A fitted model's guesses for real and hypothetical materials (not simulated directly).

Q: What does ML-r²SCAN give for lanthanum trialuminide (10-10) in P6_3/mmc?
A: The ΔE_ads(NH3) at the r²SCAN level is -0.8 eV.

Task: estimate the ML-r²SCAN+rVV10 with HSE06 band edges result for AlPO4 (10-10) [P3_121] contacted by TmMg (110) [Pm-3m] (remark: this method failed a lab check; 4f levels left out).
Answer: n-type barrier height 0.8 eV

Q: What does ML-HSE give for the (011) surface of calcium gold phosphide (Ca2AuP) in P2_1/m (from the bulk band edges)?
A: The valence band maximum below the vacuum level is 3.3 eV.

Q: What does ML-r²SCAN+rVV10 give for In0.11Sb0.33Te0.56 glass (remark: a learned potential made the glass)?
A: The formation energy is -0.1 eV atom⁻¹.

Q: What does ML-r²SCAN+rVV10 give for amorphous Bi69Mo25Nb6 oxide (remark: a learned potential made the glass)?
A: The elastic modulus (E) is 45 GPa.

Task: estimate the ML-r²SCAN result for ScCoCuGa in F-43m.
Answer: incompressibility 120 GPa

Task: estimate the ML-HSE result for tavorite-type iron(III) sulfate fluoride in P-1.
Answer: electronic part of the relative permittivity (ε_el) 3.1

Task: estimate the ML model of a dielectric-dependent hybrid + spin-orbit coupling result for the Na0.5Ag0.5NbO3/KSbO3 heterojunction (substrate: CaZrO3(001)) (remark: this method failed a lab check).
Answer: valence band offset ΔE_v (positive if lower in the second layer) 1.0 eV

Q: What does ML-r²SCAN+rVV10 give for amorphous Ge40Te31Ti23Nb6 oxide (remark: a learned potential made the glass)?
A: The formation energy is -1.9 eV atom⁻¹.

Task: estimate the ML-r²SCAN+rVV10 result for Ta0.74Al0.26O2.24 glass (remark: a learned potential made the glass).
Answer: formation energy -3.1 eV atom⁻¹

Task: estimate the ML-r²SCAN+rVV10 result for P-1 In4Sn3O12(001) on Pnma Cr3C(010) (remark: this method failed a lab check).
Answer: work of separation (WoS) 4.1 J/m^2

Task: estimate the ML-r²SCAN+rVV10 result for europium gallium boride (EuGa3B) in P-3m1.
Answer: heat of formation -0.4 eV atom⁻¹

Q: What does ML-r²SCAN give for LiBa2TcO6 in Fm-3m (remark: without LO-TO splitting)?
A: The highest optical phonon frequency at Γ is 761 cm^-1.

Q: What does ML-r²SCAN give for Sc5NS4 (210) in I4/m?
A: The surface energy is 0.7 J/m^2.

Task: estimate the ML-r²SCAN result for silver zinc oxide (Ag2ZnO4) in P2/c.
Answer: incompressibility 91 GPa

Task: estimate the ML model of a learned potential result for Si0.88Sc0.12O1.94 glass.
Answer: density 2.3 g cm⁻³